Sr3P2 (space group F222) by ML-r2SCAN meta-GGA → electronic part of the relative permittivity (εel) 7.0
Cu3GeK2O8Po (space group P-3, #147) by ML-HSE06 hybrid DFT → electronic part of the relative permittivity (εel) 3.7
Cr2(OH)3Cl3 (space group Cm) by ML-HSE06, on the structure from r²SCAN+U → electronic part of the relative permittivity (εel) 3.2
C6H8CaO7 (space group C2/m, #12) by ML-r2SCAN meta-GGA → electronic part of the relative permittivity (εel) 2.5
Ni4SiO7 (space group P63) by ML-HSE06 hybrid DFT → electronic part of the relative permittivity (εel) 5.6
CaNiPtO4 (space group Imma) by ML-r2SCAN meta-GGA → ε_elec from r2SCAN 5.2
Ca5O6Ra (space group C2/m, #12) by ML-r2SCAN meta-GGA → electronic part of the relative permittivity (εel) 3.7
O6PbSrTi2 (space group P-421m, #113) by ML-r2SCAN meta-GGA → electronic part of the relative permittivity (εel) 6.1
YBiFe2O6 (space group R3) by ML-r²SCAN+U and HSE06 → electronic part of the relative permittivity (εel) 5.7
CsC2AsH6S2 (space group C2/c, #15) by ML-r2SCAN meta-GGA → electronic part of the relative permittivity (εel) 3.0
Al3In6AsP2Se9 (space group P21) by ML-r2SCAN meta-GGA → ε_elec from r2SCAN 7.0
Se4SiTiV (space group Cm, #8) by ML-r²SCAN+U and PBEsol+U → electronic part of the relative permittivity (εel) 17
MoO5Tl4 (space group I4, #79) by ML-r2SCAN meta-GGA → electronic part of the relative permittivity (εel) 7.0
K2GeSe3 (space group P21/c) by ML-HSE06 hybrid DFT → electronic part of the relative permittivity (εel) 4.1
GaNb2O6Sc (space group P1, #1) by ML-HSE06 hybrid DFT → electronic part of the relative permittivity (εel) 6.4
Ag2Al3CuF13 (space group I41/amd, #141) by ML-HSE06 hybrid DFT → electronic part of the relative permittivity (εel) 2.2
GdWO4Cl (space group C2/m) by ML-HSE06 hybrid DFT → electronic part of the relative permittivity (εel) 3.2
Be(OH)2·H2O (space group Pmc21, #26) by ML-r²SCAN and r²SCAN+rVV10 → electronic part of the relative permittivity (εel) 2.4
Zn2HfO4 (space group P4122) by ML-r2SCAN meta-GGA → ε_elec from r2SCAN 4.1
Nd2Fe2Te3O3 (space group Pnma) by ML-HSE06 hybrid DFT → electronic part of the relative permittivity (εel) 10
Ba2GeS4 (space group P21/m, #11) by ML-r2SCAN meta-GGA → ε_elec from r2SCAN 4.6
Ba3Sr9H6C12Se2 (space group P3, #143) by ML-r2SCAN meta-GGA → electronic part of the relative permittivity (εel) 4.8
ScSnNbO6 (space group Pmna) by ML-r2SCAN meta-GGA → electronic part of the relative permittivity (εel) 4.8
S2SeTe3Zn6 (space group Cm, #8) by ML-r2SCAN meta-GGA → ε_elec from r2SCAN 6.9
B8CdNp3O13Rb2 (space group P1, #1) by ML-HSE06 hybrid DFT → electronic part of the relative permittivity (εel) 3.9
MnH2C6P4Se (space group C2/c) by ML-HSE06 hybrid DFT → electronic part of the relative permittivity (εel) 5.0
TaIn7GaPd7F41 (space group Pmn21) by ML-r2SCAN meta-GGA → ε_elec from r2SCAN 2.9
Be3Ca2F12Rb2 (space group F23, #196) by ML-r2SCAN meta-GGA → ε_elec from r2SCAN 2.0
TmHI2 (space group P63/mmc) by ML-r2SCAN meta-GGA → electronic part of the relative permittivity (εel) 5.1
CsYCu2OI4 (space group P2/m) by ML-r²SCAN+U and HSE06 → electronic part of the relative permittivity (εel) 3.9
BaSr3Am2Nb2O12 (space group P21/c) by ML-r2SCAN meta-GGA → ε_elec from r2SCAN 5.2
HfMgTe6Y2 (space group P-31m, #162) by ML-r2SCAN meta-GGA → electronic part of the relative permittivity (εel) 9